crystal  functional  remark  hole barrier [eV]
WTe2(001)/GdScO3(110), lattice match 2  ML-r²SCAN+rVV10 with HSE06 band edges  this method failed a lab check; 4f levels left out  1.81